A fitted model's guesses for possibly hypothetical materials:

[ML-r2SCAN] VIr6Sb (P4/mmm): plasma energy = 4.18 eV
[ML-r2SCAN] Pd8PtSb2 (C2/m): plasma energy = 3.90 eV
[ML-r2SCAN] orthorhombic CaZn2NiRu6Pt4 (Cmmm): plasma energy = 3.93 eV
[ML-r2SCAN] Nb3CoC (Cmcm): plasma energy = 2.50 eV
[ML-r2SCAN] trigonal ordered Sr1.5Ca0.5SbSe3 (P-3m1): plasma energy = 1.46 eV
[ML-r2SCAN+U] tetragonal AgCuMnF6 (P42nm): plasma energy = 0.61 eV
[ML-r2SCAN] triclinic MoMn3Ni12 (P-1): plasma energy = 2.56 eV
[ML-r2SCAN] tetragonal ordered LiGa0.75Al0.25Ge (P-4m2): plasma energy = 1.33 eV
[ML-r2SCAN] monoclinic Fe16Ag8Ge4Ir3 (C2/m): plasma energy = 4.06 eV
[ML-r2SCAN] tetragonal Ta24ZnRh8Au3 (P42/m): plasma energy = 2.45 eV
[ML-r2SCAN] Ca2SrSn (Pmmn): plasma energy = 1.15 eV
[ML-r2SCAN] tetragonal La4ScIn5 (P4/mmm): plasma energy = 2.96 eV